Neural-network predictions for known or invented materials:

formula; space group; theory; vib. free energy (200 K) [meV/atom]
Ga8 O24 Sb1 V7; C2/m, no. 12; ML-r2SCAN+U; 63.4